Rough figures, taken from calculations and perturbed at random.

When N migration by the vacancy mechanism in HfO2 (P21/c, monoclinic, on O's site, paired with a vacancy of O, charge -1) is treated with approximate hybrid DFT (HSE06), the highest saddle-point energy for solute jumps is about 3.07 eV.
With exchange and correlation described by approximate hybrid DFT (HSE06), the highest saddle-point energy for solute jumps for La migration by the vacancy mechanism in SnO2 (P42/mnm, rutile, on Sn's site, paired with a vacancy of Sn, charge -5) (remark: The guest and the vacancy have formal charges of one sign, so they may repel, and be kept together only by the definition) is about 1.06 eV.
Approximate DFT (r2SCAN) puts the highest saddle-point energy for solute jumps for vacancy-assisted diffusion of substitutional C on O sites in tetragonal SrTiO₃ (net charge 0) at about 2.2 eV.
The approximate hybrid DFT (HSE06) prediction for the highest saddle-point energy for solute jumps of vacancy-assisted diffusion of substitutional In on Ga sites in zinc-blende GaP (triply negative) (remark: The r2SCAN search in 216 sites also met a path whose top is at only about 2.1 eV) is about 1.6 eV.
The highest saddle-point energy for solute jumps for vacancy-assisted diffusion of substitutional Sn on Al sites in zinc-blende AlAs (doubly negative), according to approximate hybrid DFT (HSE06), is about 1.74 eV.
The value we adopt for the approximate DFT (r2SCAN) highest saddle-point energy for solute jumps of vacancy-assisted diffusion of substitutional Se on P sites in zinc-blende InP (doubly positive) (remark: The guest and the vacancy have formal charges of one sign, so they may repel, and be kept together only by the definition) is about 2.00 eV.
The highest saddle-point energy for solute jumps that approximate DFT (r2SCAN) assigns to vacancy-assisted diffusion of substitutional In on Ga sites in wurtzite GaN (triply negative) is 1.2 eV.
Property: highest saddle-point energy for solute jumps; system: vacancy-assisted diffusion of substitutional Ti on Ga sites in zinc-blende GaAs (doubly negative); approximate DFT (r2SCAN) value: 0.81 eV.
Density functional theory with approximate DFT (r2SCAN) puts the highest saddle-point energy for solute jumps for vacancy-assisted diffusion of substitutional Re on Ni sites in fluorite-type NiSi₂ (remark: The final single points moved r2SCAN's barrier by +0.30 eV, so it depends on the k-points, or on which electronic state a run finds; In r2SCAN the search met a form with two or more host atoms on other elements' sites, 2.6 eV under the path's top; The r2SCAN search in 96 sites also met a path whose top is at only about 2.8 eV) at 4.46 eV.
We report the approximate DFT (r2SCAN) highest saddle-point energy for solute jumps for vacancy-assisted diffusion of substitutional Ru on Ni sites in orthorhombic NiSi as about 2.08 eV.
Result for vacancy-assisted diffusion of substitutional Ge on Pt sites in fcc Pt, approximate DFT (r2SCAN) level, highest saddle-point energy for solute jumps: 0.55 eV.
For vacancy-assisted diffusion of substitutional P on Si sites in 4H-SiC (singly positive) (remark: The program warned of excitonic_instability at the lowest form or on the highest hop, so an electronic state may not be the lowest; At the highest saddle the closed shell isn't the lowest electronic state; If the spin changes on the way, to 2 unpaired electrons, the barrier in r2SCAN could be as low as 5.53 eV; If the spin changes on the way, to 2 unpaired electrons, the barrier in HSE06 could be as low as 6.24 eV), we find the approximate DFT (r2SCAN) highest saddle-point energy for solute jumps to be 6.3 eV.
The approximate DFT (r2SCAN) functional places the highest saddle-point energy for solute jumps for Sn migration by the vacancy mechanism in TiO2 (I41/amd, anatase, on Ti's site, paired with a vacancy of Ti, charge -4) (remark: The r2SCAN search in 96 sites also met a path whose top is at only about 2.1 eV) at 2.03 eV.
We consider vacancy-assisted diffusion of substitutional Ga on Ta sites in rock-salt TaC (remark: The lowest form has the vacancy as far from the guest as the definition allows, so they may repel, and be kept together only by the definition), for which the approximate DFT (r2SCAN) highest saddle-point energy for solute jumps is 0.74 eV.
Density functional theory with approximate DFT (r2SCAN) puts the highest saddle-point energy for solute jumps for Ti migration by the vacancy mechanism in ZrO2 (P21/c, monoclinic, on Zr's site, paired with a vacancy of Zr, charge -4) at 2.42 eV.
Here the highest saddle-point energy for solute jumps for vacancy-assisted diffusion of substitutional Ta on Ag sites in fcc Ag (remark: The lowest form has the vacancy as far from the guest as the definition allows, so they may repel, and be kept together only by the definition) is given by approximate DFT (r2SCAN) as 0.9 eV.
